ML estimates for known or invented materials (not simulated directly):

Q: What does ML-r2SCAN+rVV10 with HSE06 band edges give for F incorporated on the Se sublattice in Cu2 Se4 Si1 Sr1 [C2, No. 5] (at the allowed chemical potentials that minimize its formation energy) (remark: further charges may be stable)?
A: The formation energy with Fermi level in mid gap is 1.94 eV.

Task: estimate the ML-r2SCAN meta-GGA result for an isolated Au solute atom in Hf [P6_3/mmc, No. 194].
Answer: heat of solution from its element -0.46 eV

Task: estimate the ML-r2SCAN meta-GGA result for amorphous Al/Ta-doped SiO2 (9 cation % Al and 8 cation % Ta) (remark: a learned potential made the glass).
Answer: estimated gap with tail states 4.23 eV

Task: estimate the ML-r2SCAN+rVV10 result for amorphous Hf66Y34 oxynitride with 42% N (remark: a learned potential made the glass).
Answer: formation energy -2.90 eV/atom

Task: estimate the ML-r2SCAN+rVV10 with HSE06 band edges result for monolayer InSe on Os(0001) (remark: this method failed a lab check).
Answer: electron barrier 0.74 eV

Q: What does ML-HSE06, on the structure from r2SCAN+rVV10 give for BeSi2Te [R3m]?
A: The electronic permittivity in HSE06 is 9.6.

Task: estimate the ML-r2SCAN with HSE06 band edges result for vanadium incorporated on the Y sublattice in Bi1 O3 Y1 [R3c, No. 161] (at the allowed chemical potentials that minimize its formation energy) (remark: further charges may be stable).
Answer: formation energy with Fermi level in mid gap 1.32 eV

Task: estimate the ML-r2SCAN+rVV10 result for single-layer GaS supported on ZrSiSe.
Answer: unrelaxed work of separation 0.25 J/m²

Task: estimate the ML-r2SCAN+rVV10 result for Co1 Ga10 Pd6 Rh3 Sb6 Y10 [P-1, No. 2].
Answer: bulk modulus 103 GPa

Task: estimate the ML-r2SCAN meta-GGA result for K2Rb5LuBi2F16 [P42/mmc].
Answer: formation energy -3.11 eV/atom

Task: estimate the ML-r2SCAN meta-GGA result for Al1 La1 Pd4 [Cmmm, No. 65].
Answer: shear modulus 48.3 GPa

Q: What does ML-r2SCAN+rVV10 on a learned potential's paths give for migration of the Te vacancy in Te2 V1 [C2/m, No. 12] (path: the easiest)?
A: The migration barrier is 0.77 eV.